{"compound": "BaSr5TiRu3TaO18", "space_group": "R3", "method": "ML-r²SCAN", "shear modulus G [GPa]": 85}
{"compound": "Sr3ScInGa", "space_group": "P-43m", "method": "ML-r²SCAN", "shear modulus G [GPa]": 17}
{"compound": "Ti18H22Cl4O6", "space_group": "P-1", "method": "ML-r2SCAN+rVV10", "shear modulus G [GPa]": 30}
{"compound": "Ca2PF", "space_group": "R-3m", "method": "ML-r²SCAN", "shear modulus G [GPa]": 32}